Neural-network predictions for materials that may not exist (not calculations):

LiMg2TcN4 (#31) by ML-r²SCAN => formation energy -0.71 eV per atom
AgZn6In (#25) by ML-r²SCAN => formation energy 0.06 eV per atom
Y6MgZn5 (#65) by ML-r²SCAN => formation energy -0.34 eV per atom
Y2ScBO6 (#14) by ML-HSE06 => formation energy -3.47 eV per atom
LiY2Mg3Zn2Ni4 (#166) by ML-r²SCAN => formation energy -0.23 eV per atom
La2Pd4As3N (#115) by ML-r²SCAN => formation energy -0.95 eV per atom
Hf2Te11 (#2) by ML-r²SCAN => formation energy -0.44 eV per atom
Ca2InAlO5 (#36) by ML-r²SCAN => formation energy -2.85 eV per atom